# Learned estimates of DFT results for real and hypothetical materials (not simulated directly)

NaSbO3(0001) slab (space group R-3, No. 148) by ML-DFT-r2SCAN => ionization energy 5.62 eV
NaLiS(101) slab (space group P4/nmm, No. 129) by ML-DFT-r2SCAN => ionization energy 4.10 eV
SrTa2TiO6(0001) slab (space group P-62m, No. 189) by ML-DFT-r2SCAN => ionization energy 2.13 eV
BaNb2O6(031) slab (space group Immm, No. 71) by ML-DFT-r2SCAN => ionization energy 6.32 eV
MgTi2O5 (space group Cmcm), (001) surface by ML-DFT-PBEsol => ionization energy 6.52 eV
Na7Si8O22(O2) (space group C2/m), (131) surface by ML-DFT-r2SCAN => ionization energy 5.50 eV
NiPtO3 (space group R3c), (11-20) surface by ML-r²SCAN+U => ionization energy 6.36 eV
NaPt2S3 (space group R-3m), (10-11) surface by ML-r²SCAN+rVV10 => ionization energy 4.85 eV
BaPb2Ti2O7(0001) slab (space group R32, No. 155) by ML-DFT-r2SCAN => ionization energy 4.72 eV
Li4Ba3As4 (space group Immm), (110) surface by ML-DFT-r2SCAN => ionization energy 2.44 eV
SIO3F(001) slab (space group P-1, No. 2) by ML-r²SCAN+rVV10 => ionization energy 7.46 eV
LiTlHPO3 (space group C2), (210) surface by ML-DFT-r2SCAN => ionization energy 6.04 eV